{"compound": "ZrOs on Ge(001)", "method": "ML-r2SCAN", "specific interfacial energy [J m⁻²]": 0.74}
{"compound": "BaSrCa2Ag2As4Au2", "space_group": "P-3m1", "method": "ML-r2SCAN", "estimated bandgap energy [eV]": 0.00}
{"compound": "Sr8Li3Ca9O38", "space_group": "I23", "method": "ML-r2SCAN", "remark": "without LO-TO splitting", "top zone-centre optical mode [cm-1]": 1028}
{"compound": "Cs2Ca4Si8O21", "space_group": "P-1", "method": "ML-r2SCAN", "directionally averaged lattice thermal conductivity κl at 300 K for a monoisotopic composition (Peierls–Boltzmann equation, r2SCAN) [W m-1 K-1]": 1.47}
{"compound": "Co11B89 glass (at.%, mass density 2.713 g cm⁻³)", "method": "ML-r2SCAN+rVV10", "remark": "a learned potential made the glass", "per-atom formation energy [eV/atom]": 0.22}
{"compound": "(SiO2)0.936(Na2O)0.064 glass", "method": "ML-r2SCAN", "remark": "a learned potential made the glass", "εs": 4.48}
{"compound": "YMgRhPd", "space_group": "F-43m", "system": "(210) surface", "method": "an ML model of the study of adsorption in HSE06 (starting from r2SCAN's structures)", "energy of oxygen adsorption with the Heyd–Scuseria–Ernzerhof (HSE06) functional [eV]": -1.37}
{"compound": "Sc21In4Ag7(111)", "space_group": "Fm-3m", "method": "ML-r2SCAN", "r²SCAN adsorption energy of NH3 [eV]": -1.37}